Values estimated by a neural network for materials that may not exist (not simulated directly).

GaN channel with an a-P0.9Sc0.1O2.4 dielectric by ML-r2SCAN with hybrid band edges (remark: a learned potential made the glass; this method failed a lab check) -> electron barrier 4.89 eV
Pb3WC4O16 in P4/mmm by ML-r2SCAN+rVV10 -> predicted band gap 2.48 eV
PdSn2 in #141 by ML-PBEsol + spin-orbit coupling -> resistivity at 300 K 22.0 μΩ cm
Lu2ZrO5 in #63, Zr-site Nb by ML-r2SCAN with HSE06 band edges (remark: further charges may be stable) -> transition level above valence band (0/-1) 4.91 eV
Fe74Cu19P7 glass by ML-DFT-r2SCAN (remark: a learned potential made the glass) -> density 7.66 g/cm³
Zr3Mo7N12 in #12 by ML-DFT-r2SCAN -> bulk modulus 275 GPa
Pt7Cu on 3C-SiC(001) by ML-r2SCAN with HSE06 band edges (remark: this method failed a lab check) -> electron barrier 0.73 eV
amorphous Si0.84Ba0.16O0.88N0.64 by ML-r2SCAN+rVV10 (remark: a learned potential made the glass) -> density 3.24 g/cm³
PtTe2 in contact with c-BN(001) by ML-r2SCAN with HSE06 band edges (remark: this method failed a lab check) -> electron barrier 3.22 eV
CaAl9Zn3 in C2/m by ML-DFT-r2SCAN -> shear modulus 30.5 GPa
Hf2ZrB6 in #55 by ML-DFT-r2SCAN -> predicted band gap 0.00 eV
PaCu4S3 in #123, (201) slab by ML-DFT-r2SCAN -> surface energy 0.49 J/m²